Estimates for ideal, clean interfaces

## tetragonal ZnSnSb2 (100) grown on tetragonal AlGaAs2 (001) [zincblende (100)]
ML-estimated r²SCAN+rVV10 results
ideal work of separation: 0.69 J/m^2

## R-3m CaGa2As2(10-14) on Fd-3m Si(100)
ML-estimated r²SCAN+rVV10 results
ideal work of separation: 1.29 J/m^2

## cubic Al (111) grown on tetragonal KAgO (110)
ML-estimated r²SCAN+rVV10 results
remark: this method failed a lab check: work of separation
ideal work of separation: 0.8 J/m^2

## hexagonal AuSn (0001) grown on tetragonal TiAl3 (101)
ML-estimated r²SCAN+rVV10 results
ideal work of separation: 2.95 J/m^2

## Pm-3m PdCu3(100) on P21/c Ba2Bi2O5(100)
ML-estimated r²SCAN+rVV10 results
remark: this method failed a lab check: work of separation
ideal work of separation: 1.12 J/m^2

## Fd-3m CoAl2O4(110) on R-3m Ba3V2O8(01-12)
ML-estimated r²SCAN+rVV10 results
ideal work of separation: 1.63 J/m^2

## tetragonal MoO2 (100) grown on trigonal MgCl2 (0001)
ML-estimated r²SCAN+rVV10 results
remark: this method failed a lab check: work of separation
ideal work of separation: 0.14 J/m^2

## cubic Ag (100) grown on tetragonal TaNi2 (112)
ML-estimated r²SCAN+rVV10 results
ideal work of separation: 2.65 J/m^2

## hexagonal TaB2 (0001) grown on orthorhombic NdScO3 (100)
ML-estimated r²SCAN+rVV10 results
remark: this method failed a lab check: work of separation
ideal work of separation: 2.26 J/m^2

## R-3m PtCoO2(0001) on Pm-3m HoRh(110)
ML-estimated r²SCAN+rVV10 results
ideal work of separation: 5.22 J/m^2

## Fm-3m Rh(100) on P-6m2 WC(10-11)
ML-estimated r²SCAN+rVV10 results
ideal work of separation: 5.39 J/m^2

## cubic Nb3Pt (111) grown on hexagonal PbI2 (0001)
ML-estimated r²SCAN+rVV10 results
remark: this method failed a lab check: work of separation
ideal work of separation: 1 J/m^2

## hexagonal ScB2 (10-11) grown on cubic TiC (100)
ML-estimated r²SCAN+rVV10 results
ideal work of separation: 2.89 J/m^2

## Pc Ag2ZnSiS4(010) on P-3m1 La2O2Se(01-11)
ML-estimated r²SCAN+rVV10 results
ideal work of separation: 0.61 J/m^2

## orthorhombic Cu3Al (100) grown on hexagonal Be (0001)
ML-estimated r²SCAN+rVV10 results
ideal work of separation: 2.99 J/m^2

## orthorhombic NbB (001) grown on trigonal BaMg2P2 (10-11)
ML-estimated r²SCAN+rVV10 results
remark: this method failed a lab check: work of separation
ideal work of separation: 1.99 J/m^2

## rhombohedral Y2C (0001) grown on orthorhombic SrCaGe (001)
ML-estimated r²SCAN+rVV10 results
remark: this method failed a lab check: work of separation
ideal work of separation: 1.19 J/m^2

## V(110) on SnO(001) (litharge structure)
ML-estimated r²SCAN+rVV10 results
remark: this method failed a lab check: a work of adhesion's change between two substrates
ideal work of separation: 1.56 J/m^2

## tetragonal LaSF (001) grown on rhombohedral RbErO2 (0001)
ML-estimated r²SCAN+rVV10 results
ideal work of separation: 0.24 J/m^2

## tetragonal TaTe4 (110) grown on cubic Rh (111)
ML-estimated r²SCAN+rVV10 results
ideal work of separation: 1.62 J/m^2

## cubic PtAl (111) grown on trigonal CaMg2N2 (0001)
ML-estimated r²SCAN+rVV10 results
remark: this method failed a lab check: work of separation
ideal work of separation: 2.06 J/m^2

## Li(110) on MoSi2(101) (molybdenum disilicide structure)
ML-estimated r²SCAN+rVV10 results
remark: this method has passed no lab check, and failed one on pairs that react
ideal work of separation: 2.31 J/m^2

## tetragonal HfSiS (001) grown on monoclinic Ba3As14 (011)
ML-estimated r²SCAN+rVV10 results
remark: this method failed a lab check: work of separation
ideal work of separation: 0.24 J/m^2

## monoclinic Ni3Sn4 (100) grown on tetragonal TiAl3 (112)
ML-estimated r²SCAN+rVV10 results
ideal work of separation: 3.01 J/m^2